Machine-learning estimates, not calculations

Compound; Theory; Ideal work of separation [J/m²]
Fm-3m Ir(100)/P6_3/mmc Mg(0001) interface; estimated r2SCAN+rVV10; 4.5
P42/mnm MgF2(110) on I4/mcm KInTe2(211); estimated r2SCAN+rVV10; 0.5